Task: estimate the ML-DFT (r2SCAN) result for the Pt(Ir) alloy at 600 K.
Answer: grain boundary segregation free energy 0.05 eV

Q: What does ML-DFT (r2SCAN) give for the Rh(Sn) alloy at 900 K?
A: The grain boundary segregation free energy is -0.52 eV.

Q: What does ML-DFT (r2SCAN) give for the Cu(N) alloy at 850 K?
A: The grain boundary segregation free energy is -0.57 eV.

Task: estimate the ML-DFT (r2SCAN) result for the Al(I) alloy at 400 K.
Answer: grain boundary segregation free energy -1.81 eV

Task: estimate the ML-DFT (r2SCAN) result for Mn in Ag at 600 K.
Answer: grain boundary segregation free energy -0.01 eV

Task: estimate the ML-DFT (r2SCAN) result for the Ni(Mg) alloy at 800 K.
Answer: grain boundary segregation free energy -0.55 eV

Q: What does ML-DFT (r2SCAN) give for the Pd(Sr) alloy at 600 K?
A: The grain boundary segregation free energy is -1.07 eV.

Task: estimate the ML-DFT (r2SCAN) result for the Ta(H) alloy at 550 K.
Answer: grain boundary segregation free energy -0.62 eV